Surrogate-model predictions

formula & symmetry & system & method & remark & result \\
\hline
zinc sulphide (ZnS) & F-43m & interstitial Sn (Sn$_{\mathrm{i}}$) diffusion, zinc-blende, charge state +2 & estimated r2SCAN & - & migration barrier 1.04 eV \\
monoclinic hafnia & - & complex formed by a W-for-Hf substitution and interstitial Cu & ML-estimated HSE06 & - & E$_{b}$ for W$_{\mathrm{Hf}}^{2+}$ + Cu$_{\mathrm{i}}^{1+}$ ⇌ (W$_{\mathrm{Hf}}$-Cu$_{\mathrm{i}}$)$^{3+}$ (energy released on pairing) -0.03 eV \\
rutile (titania) & - & complex formed by a N-for-O substitution and interstitial vanadium & estimated HSE06 & - & E$_{b}$ for neutral pair from neutral constituents (energy released on pairing) 2.19 eV \\
4H-SiC & P63mc & Sr on C's site next to a vacancy of Si & ML-predicted HSE06 & shallow levels aren't counted & acceptor ionization energy (1-/0) 1.85 eV \\
C & Fd-3m & O on C's site next to interstitial F & surrogate HSE06 & - & E$_{b}$ for Fermi energy at the conduction band edge (energy released on pairing) 0.92 eV \\
tetragonal STO & I4/mcm & complex formed by an In-for-Sr substitution and a Sr vacancy & ML-predicted HSE06 & - & E$_{b}$ for Fermi level at the host's own trapped hole's level (energy released on pairing) 0.15 eV \\
beta-gallium(III) oxide & C2/m & complex formed by a Sn-for-Ga substitution and a Ga self-interstitial & estimated HSE06 & shallow levels aren't counted & (0/2+) level relative to the valence band maximum 4.18 eV \\
HfZrO4 & Pc & C on Zr's site next to interstitial Co, an ordered alloy & estimated HSE06 & shallow levels aren't counted & (2+/3+) level relative to the valence band maximum 1.8 eV \\